README: all listed values are machine-learned estimates of what the stated method would give and should not be cited as calculations or measurements. Some random noise has been added.

The ML-estimated DFT-HSE06 prediction for the E_bind (isolated defects minus complex) for neutral pair from neutral constituents of Al on N's site next to interstitial Cl in Si2N2O (Cmc21) is 2.45 eV.
Based on ML-estimated DFT-HSE06, the pairing energy (energy released on pairing) for neutral pair from neutral constituents for the Nb-As pair (Nbᵢ–As_Ge) in zinc-blende Si₀.₅Ge₀.₅ (alloy in an ordered configuration) is estimated at 0.7 eV.
Q: What is the ML-estimated DFT-r2SCAN minimum segregation energy (interface minus semiconductor interior, at the most favourable site) for an interface between PtGe2 and Si(110) containing the Ti_i defect (remark: an idealized interface)? A: -2.3 eV.
The ML-estimated DFT-r2SCAN number for the relaxed interfacial work of separation of a layer of W(110) on a substrate of TiN(001) with 2.8 atoms of S per square nanometre sandwiched between them (remark: not checked against measurements) is 0.14 J/m².
In the ML-estimated DFT-HSE06 description of interstitial Co next to interstitial Ni in zinc-blende GaAs (F-43m), the binding energy (positive if they attract) (between neutral defects) is 1.40 eV.
In the ML-estimated DFT-HSE06 description of Ba on Ti's site next to Bi on O's site in tetragonal SrTiO3 (I4/mcm), the binding energy (neutral pair from neutral constituents, positive if bound) is 2.21 eV.
In the case of a substitutional Sn atom placed at the Ta2AlC (MAX phase)-on-Si(111) interface (remark: an idealized interface), the energy of segregation (dopant at the optimal interface site minus dopant in the semiconductor) from ML-estimated DFT-r2SCAN is -0.1 eV.
Method: ML-estimated DFT-HSE06; property: association energy (energy released on pairing, with all species neutral); structure: H occupying one Se site with Fe substituting for Mo as its nearest neighbour in monolayer MoSe2; value: 1.5 eV.
With exchange and correlation described by ML-estimated DFT-r2SCAN, the relaxed separation work (lower of the values for leaving the impurity on the film or on the substrate) for the NiAl(110)/LaAlO3(10-10) junction incorporating 2.9 N atoms per square nanometre (remark: not checked against measurements) is about 0.8 J/m².
In ML-estimated DFT-HSE06, the pair binding energy for neutral defects (energy cost of separating the pair) associated with a vacant Ce site neighboring substitutional vanadium on the Ce site in ceria (cerium(IV) oxide) is 3.2 eV.
